Machine-learning estimates, not calculations

[ML-predicted HSE06] h-BN in P63/mmc, nearest-neighbor pair of substitutional Na on the B sublattice and Be on the B site (remark: shallow levels aren't counted): E(0/-1) − E_VBM = 1.52 eV
[ML-HSE06] alpha-Al2O3, W substituting for Al and an extra O atom between lattice sites side by side: fixed-charge binding energy for W_Al(-1) + O_i(-2) → W_Al–O_i(-3) = 0.32 eV
[surrogate r2SCAN] 4H-SiC, +2 state of interstitial P atoms: long-range migration barrier = 1.8 eV
[ML-predicted HSE06] Hf0.5Zr0.5O2 in hafnia's polar orthorhombic form, with Hf and Zr in alternate (001) planes, W in place of one Hf atom beside Ti at a Hf site (remark: shallow levels aren't counted): transition level above valence band (+1/0) = 3.48 eV
[ML-HSE06] c-Si, Pd on Si's site next to interstitial Fe: binding energy (positive if they attract) (Fermi level at the conduction band's bottom) = 0.88 eV
[ML-predicted HSE06] zircon, ZrSiO4, Cu_Zr substitutional defect as a nearest neighbour of a single W atom replacing Si: binding energy (positive if they attract) (Cu_Zr(-3) + W_Si(+1) → Cu_Zr–W_Si(-2)) = 1.63 eV
[ML-estimated HSE06] β-Ga2O3, interstitial Cu next to interstitial H: binding energy (positive if they attract) (Cu_i(+1) + H_i(+1) → Cu_i–H_i(+2)) = -0.15 eV
[ML-HSE06] BAs in F-43m, I atom at an interstitial site, q = -1, zinc-blende: long-range migration barrier = 1.7 eV
[surrogate HSE06] litharge-type SnO, nearest-neighbour configuration of Li on the Sn sublattice and a single K atom replacing Sn: binding energy (positive if they attract) (K_Sn(-1) + Li_Sn(-1) + 2 h⁺ → K_Sn–Li_Sn(0)) = 0.5 eV
[estimated HSE06] rock-salt MgO, Mn_Mg substitution next to substitutional P on the Mg sublattice (remark: shallow levels aren't counted): (+4/+3) level measured from the valence band maximum = 1.23 eV
[ML-estimated HSE06] rutile SnO2, P on the O sublattice in the first coordination shell of the Fe-on-Sn substitution: pair binding energy for a Fermi level at the valence band's top = -0.18 eV
[ML-estimated HSE06] β-Si3N4 in P63/m, Na_Si-Sc_Si complex: fixed-charge binding energy for Na_Si(+1) + Sc_Si(0) → Na_Si–Sc_Si(+1) = 1.02 eV
[ML-estimated HSE06] YOF, Sb on interstitial sites in charge state +1, rhombohedral: hopping barrier for long-range diffusion = 1.41 eV
[ML-predicted HSE06] wurtzite GaN in P63mc, complex of Si occupying one Ga site and the Mo_Ga substitutional defect at nearest-neighbour separation: binding energy (positive if they attract) (Mo_Ga(0) + Si_Ga(+1) + e⁻ → Mo_Ga–Si_Ga(0)) = 0.17 eV
[ML-estimated HSE06] bixbyite In2O3, H_i defect immediately neighbouring Be on the In sublattice: binding energy when E_F lies at the host's own trapped hole's level = -0.09 eV
[surrogate HSE06] AlN in P63mc, Pd_i, q = +1, wurtzite: kinetic barrier to long-range diffusion = 1 eV
[ML-predicted HSE06] SiGe, ordered as zinc blende (the real alloy is random), In on the Ge sublattice and a single Ni interstitial side by side: charge-conserving binding energy for In_Ge(-1) + Ni_i(+1) + h⁺ → In_Ge–Ni_i(+1) = 0.63 eV
[ML-estimated HSE06] monoclinic ZrO2 in P21/c, barium on the zirconium site paired with sulfur on the oxygen site (remark: shallow levels aren't counted): 0/-2 charge-state transition energy above the VBM = 2.55 eV
[ML-HSE06] cubic diamond (C), As on C's site next to interstitial Li: fixed-charge binding energy (q = +2) = -1 eV
[ML-estimated HSE06] monoclinic HfO2 in P21/c, complex of nitrogen replacing an oxygen atom and a potassium interstitial: binding energy, neutral complex from neutral partners = 4.36 eV
[estimated HSE06] cubic Y2O3 in Ia-3, C on the O sublattice with the Ge-on-Y substitution as its nearest neighbour (remark: shallow levels aren't counted): ε(+7/+5) − E_V = 1.35 eV
[estimated HSE06] ZnS in F-43m, Sn migration by the vacancy mechanism, zinc-blende, on Zn's site, paired with a vacancy of Zn, charge 0: rate-limiting migration barrier = 1.82 eV
[ML-estimated r2SCAN] SiO2 in P3221, Sb migration by the interstitial mechanism, α-quartz, charge 0: rate-limiting migration barrier = 0.62 eV
[surrogate HSE06] Ge-I, O interstitial defect neighboring a vanadium interstitial defect: pairing energy (O_{i}^{0} + vanadium_{i}^{+1} ⇌ (O_{i}-vanadium_{i})^{+1}, isolated defects minus complex) = 0.68 eV